Formula, Symmetry, Method, Photon energy at which the direct absorption coefficient reaches 10 μm⁻¹ [eV]
tetragonal FeMg6O8Pb, #123, ML-r2SCAN+U shifted to the HSE06 gap, 3.6
monoclinic Ga2HgN4Si, #5, ML-r2SCAN shifted to the HSE06 gap, 3.8
monoclinic GdI6Na3, #5, ML-r2SCAN+rVV10 shifted to the HSE06 gap, 4.9
monoclinic BaBr7FeZn, #14, ML-r2SCAN+U shifted to the HSE06 gap, 3.0
orthorhombic AlFeMn2O7Sr2, #46, ML-r2SCAN+U shifted to the HSE06 gap, 3.4
monoclinic KLiS, #11, ML-r2SCAN+rVV10 shifted to the HSE06 gap, 4.9
monoclinic Br8Fe2Ta, #8, ML-r2SCAN+U+rVV10 shifted to the HSE06 gap, 2.0
trigonal GdLiMgN2, #156, ML-r2SCAN shifted to the HSE06 gap, 3.4
monoclinic CuNa2O6Pb2, #7, ML-r2SCAN shifted to the HSE06 gap, 2.6
trigonal As3NaRb2Se6, #143, ML-r2SCAN shifted to the HSE06 gap + spin-orbit coupling, 2.5
orthorhombic O7Ta2Ti, #74, ML-r2SCAN shifted to the HSE06 gap, 4.5
tetragonal IN3Rb2, #127, ML-r2SCAN+rVV10 shifted to the HSE06 gap, 5.8
rhombohedral CaCdO8Pt3, #166, ML-r2SCAN+U shifted to the HSE06 gap, 4.1
monoclinic H3LiNi2O10S2, #12, ML-r2SCAN+U shifted to the HSE06 gap, 6.4
Sc2UF6, P21/c, ML-r2SCAN+U shifted to the HSE06 gap, 1.7
tetragonal Br8O26SeSn2, #81, ML-r2SCAN+rVV10 shifted to the HSE06 gap, 5.1